# Machine-learning estimates for materials that may not exist (not simulated directly)

KCrF4·H2O [C2/c, no. 15], (11-1) surface, from the bulk band edges by ML-HSE06 hybrid DFT → valence band maximum below the vacuum level 7.2 eV
CaMg2B30C6N24 [P-3, no. 147], (0001) surface, from the bulk band edges by ML-HSE06 hybrid DFT → valence band maximum below the vacuum level 4.3 eV
barium monosulfide [Cmcm, no. 63], (111) surface, from the bulk band edges by ML-HSE06 hybrid DFT → valence band maximum below the vacuum level 4.8 eV
caesium tetrathiomolybdate [Pnma, no. 62], (101) surface, from the bulk band edges by ML-HSE06 hybrid DFT → valence band maximum below the vacuum level 6.0 eV
SrNi3V2O8(OH)2 [R-3m, no. 166], (0001) surface, from the bulk band edges by ML-HSE06 hybrid DFT → valence band maximum below the vacuum level 5.9 eV
YAlV3Ga3O15 [R-3c, no. 167], (01-12) surface, from the bulk band edges by ML-r2SCAN meta-GGA → valence band maximum below the vacuum level 8.2 eV
Cd2HgSiTe2Se2 [Fmm2, no. 42], (010) surface, from the bulk band edges by ML-HSE06 hybrid DFT → valence band maximum below the vacuum level 5.6 eV
diboron triselenide [P21/c, no. 14], (102) surface, from the bulk band edges by ML-r2SCAN+rVV10 → valence band maximum below the vacuum level 6.0 eV
In6IrO12 [R-3, no. 148], (10-11) surface, from the bulk band edges by ML-r2SCAN meta-GGA → valence band maximum below the vacuum level 6.6 eV
calcium orthosilicate [R-3, no. 148], (11-20) surface, from the bulk band edges by ML-HSE06 hybrid DFT → valence band maximum below the vacuum level 6.0 eV
In2Fe2Ga2O9 [P1, no. 1], (011) surface, from the bulk band edges by ML-r2SCAN+U → valence band maximum below the vacuum level 6.8 eV
Ca3MgZnTeSe9S [P-1, no. 2], (100) surface, from the bulk band edges by ML-HSE06 hybrid DFT → valence band maximum below the vacuum level 5.6 eV
zirconium(IV) oxide [C2/m, no. 12], (110) surface, from the bulk band edges by ML-r2SCAN meta-GGA → valence band maximum below the vacuum level 7.3 eV
diboron trioxide [Pc, no. 7], (010) surface, from the bulk band edges by ML-HSE06 hybrid DFT → valence band maximum below the vacuum level 9.6 eV
K2CuP2O7 [C2/c, no. 15], (100) surface, from the bulk band edges by ML-r2SCAN meta-GGA → valence band maximum below the vacuum level 5.0 eV
lanthanum dimolybdate [P-1, no. 2], (100) surface, from the bulk band edges by ML-r2SCAN meta-GGA → valence band maximum below the vacuum level 7.1 eV
Nd4O5Se [P-3m1, no. 164], (10-14) surface, from the bulk band edges by ML-r2SCAN meta-GGA (remark: 4f levels left out) → valence band maximum below the vacuum level 4.6 eV
plumbous oxide [P63mc, no. 186], (10-11) surface, from the bulk band edges by ML-r2SCAN meta-GGA → valence band maximum below the vacuum level 4.7 eV
NbSbF10 [P-1, no. 2], (01-4) surface, from the bulk band edges by ML-HSE06 hybrid DFT → valence band maximum below the vacuum level 12.1 eV
La17FeSn6O36 [P1], (01-1) surface, from the bulk band edges by ML-r2SCAN meta-GGA → valence band maximum below the vacuum level 3.8 eV
Zn3(HPO4)(SO3)2·H2O [P-1, no. 2], (21-1) surface, from the bulk band edges by ML-HSE06 hybrid DFT → valence band maximum below the vacuum level 8.7 eV
GeTiN2 [P3m1, no. 156], (0001) surface, from the bulk band edges by ML-r2SCAN meta-GGA → valence band maximum below the vacuum level 5.1 eV
Ni2NdBiO6 [P21/c, no. 14], (001) surface, from the bulk band edges by ML-HSE06 hybrid DFT (remark: 4f levels left out) → valence band maximum below the vacuum level 6.1 eV
CuPO3Br [P-1, no. 2], (011) surface, from the bulk band edges by ML-r2SCAN meta-GGA → valence band maximum below the vacuum level 7.2 eV